{"compound": "tetragonal BaZrN2(001)/spinel Co3O4(100) interface", "method": "ML-r2SCAN+rVV10 with HSE06 band edges", "valence offset (film less substrate) [eV]": 1.4}
{"compound": "KSeH2", "space_group": "Pmmn", "method": "ML-DFT (r2SCAN)", "mean electron mass [m_e]": 0.5}